Every entry in this file is a machine-learned estimate of what the listed functional would return, not a calculated or measured result. Some random noise has been added.

The surrogate HSE06 E<sub>b</sub> (energy released on pairing) for neutral defects for O on Si's site next to Sc on Si's site in diamond cubic Si (Fd-3m) is about 3.3 eV.
Q: What is the surrogate HSE06 E_bind for neutral defects (positive if bound) for the P_{Ge}–Fe_{Ge} center in zinc-blende SiGe (alloy with ordered site occupancy)? A: 1.1 eV.
Checked the surrogate HSE06 E<sub>bind</sub> for neutral pair from neutral constituents (isolated defects minus complex) for interstitial N paired with an O interstitial in tetragonal SrTiO<sub>3</sub> (I4/mcm, No. 140) and got 1.2 eV.
What does surrogate r2SCAN give for the interface segregation energy of an extra zinc atom between lattice sites at the interface of NbSi2 on SiGe(001) (remark: an idealized interface)? -1.7 eV.
According to surrogate HSE06, the binding energy of the complex for neutral defects (positive if bound) for bismuth substituting for carbon adjacent to arsenic substituting for carbon in zinc-blende SiC equals -0.1 eV.
Going by surrogate HSE06, the pairing energy for neutral pair from neutral constituents (isolated defects minus complex) for the Se-vacancy pair (SeO–VHf) in ferroelectric orthorhombic hafnium oxide should be about 6.0 eV.
The surrogate HSE06 value of the trap binding energy (last interstitial only, all species neutral, positive if trapped) for a monovacancy with two As substituted in its first shell in diamond cubic elemental silicon (#227) with the Zr_i defect attached is 2.4 eV.
Method: surrogate HSE06; property: binding energy (positive if they attract) (between neutral defects); structure: a pair made of vanadium substituting for Ge and O at an interstitial site in zinc-blende Si0.5Ge0.5 (ordered alloy); value: 1.7 eV.
We consider the Ce(111)/MoB(110) (α-MoB structure) interface with 1/2 ML of oxygen (remark: this method has passed no lab check, and failed one on pairs that react), for which the surrogate r2SCAN+rVV10 interfacial work of separation is 2.21 J/m².
As for Ti3Rh5 on Si(110) with one fluorine atom in an interstitial position at the interface (remark: an idealized interface), the segregation energy (best interface site versus semiconductor bulk, negative values favour pile-up) with surrogate r2SCAN comes out at -1.9 eV.
The segregation energy (best interface site versus semiconductor bulk, negative values favour pile-up) obtained with surrogate r2SCAN for silver at an interstitial site sitting between the a-SiO2 film and the Ge(001) surface (remark: an idealized interface; a learned potential made the glass) is -1.58 eV.
Question: For Cu(111) on Hf-terminated HfB2(0001) (aluminium diboride structure) with hydrogen at a coverage of 0.15 ML trapped beneath the film (remark: not checked against measurements), what is the relaxed film-substrate work of separation in surrogate r2SCAN? Answer: 3.5 J/m².
Turning to interstitial ruthenium paired with a bismuth-for-silicon substitution in zinc blende Si0.5Ge0.5 (an ordered alloy), the surrogate HSE06 association energy for neutral defects (energy released on pairing) amounts to 0.2 eV.
System: ScRu (relaxed from COD 1523180) on Si(001) with a single beryllium atom replacing Si at the interface (remark: an idealized interface); functional: surrogate r2SCAN; interfacial segregation energy: about -1.2 eV.
If you need the incremental interstitial binding energy for the defect in germanium (Ge) made by adding one titanium atom in an interstitial position to a single S3V defect (remark: all defects neutral), surrogate HSE06 gives 2.6 eV.
Turning to antimony substituting for Si at the a-Tb2O3/Si(001) interface (remark: an idealized interface; a learned potential made the glass), the surrogate r2SCAN interface segregation energy amounts to 0.42 eV.
